Machine-learning estimates, not calculations

ML-predicted HSE06 predicts that the Ba_Sn-Mn_i pair in α-SnO (space group P4/nmm) has a binding energy for Ba_Sn(0) + Mn_i(+1) → Ba_Sn–Mn_i(+1) of 0.12 eV.